Estimated by a model fitted to DFT

estimated hybrid DFT (HSE06) predicts that a gallium–zirconium defect pair (Ga_O–Zr_Si) in alpha-quartz silica has an association energy (isolated defects minus complex) for p-type limit, E_F = E_v of 2.69 eV. estimated hybrid DFT (HSE06) predicts that a beryllium–hydrogen defect pair (Be_Al–H_i) in sapphire (aluminum oxide) has an association energy (isolated defects minus complex) for (Be_Al-H_i)^{×} from Be_Al′ + H_i^{•} of 1.23 eV. surrogate hybrid DFT (HSE06) gives a zirconium–lithium defect pair (Zr_Si–Li_i) in 4H-silicon carbide an association energy (isolated defects minus complex) for neutral pair from neutral constituents of 1.22 eV. ML-hybrid DFT (HSE06) predicts that an aluminum–silicon defect pair (Al_Hf–Si_O) in monoclinic hafnia has an association energy (isolated defects minus complex) for (Al_Hf-Si_O)^{•} from Al_Hf′ + Si_O^{••} of 2.7 eV. ML-estimated hybrid DFT (HSE06) gives a tantalum–titanium defect pair (Ta_Al–Ti_Al) in aluminum nitride (remark: shallow levels aren't counted) a (+3/+2) CTL above the VBM of 2.28 eV. surrogate hybrid DFT (HSE06) predicts that F on O's site next to P on O's site in HfSiO4 (space group I41/amd) (remark: shallow levels aren't counted) has a (+2/+1) CTL above the VBM of 2.42 eV. ML-estimated hybrid DFT (HSE06) predicts that a calcium–oxygen defect pair (Ca_Zr–O_i) in monoclinic ordered Hf0.5Zr0.5O2 (space group Pc) (chemically ordered alloy) (remark: shallow levels aren't counted) has a (0/-2) CTL above the VBM of 1.6 eV. ML-estimated hybrid DFT (HSE06) predicts that an oxygen–manganese defect pair (O_N–Mn_i) in beta-silicon nitride has an association energy (isolated defects minus complex) for (O_N-Mn_i)′′ from O_N′ + Mn_i′ of 1.64 eV. ML-predicted hybrid DFT (HSE06) gives Fe migration by the interstitial mechanism in SiGe (space group F-43m) (ordered zinc-blende, charge +3) a migration barrier of 0.95 eV. surrogate DFT (r2SCAN) predicts that tungsten interstitial migration in bixbyite indium(III) oxide (q = +2) has a migration barrier of 1.85 eV. ML-estimated hybrid DFT (HSE06) predicts that S on N's site next to W on Ga's site in wurtzite GaN (space group P63mc) (remark: shallow levels aren't counted) has a (+3/+2) CTL above the VBM of 1.05 eV. surrogate hybrid DFT (HSE06) predicts that a gallium–tin defect pair (Ga_Zn–Sn_Zn) in zinc oxide (remark: shallow levels aren't counted) has a (+2/+1) CTL above the VBM of 2.09 eV.